According to ML-r2SCAN, quasi-harmonic to first order, Y3Pd2Zn9 in Immm has a mean linear thermal expansion coefficient at 300 K from r2SCAN of 16.4 ppm/K. According to ML-r2SCAN, quasi-harmonic to first order, TiScO3 in R-3 has a mean linear thermal expansion coefficient at 300 K from r2SCAN of 6.4 ppm/K. According to ML-r²SCAN, Sr$_{2}$ZnO$_{3}$ in #92 has an orientation-averaged linear expansion coefficient α(300 K) of 11.4 ppm/K. According to ML-r²SCAN, Y6Pr2O in Fm-3m has an orientation-averaged linear expansion coefficient α(300 K) of 10.6 ppm/K.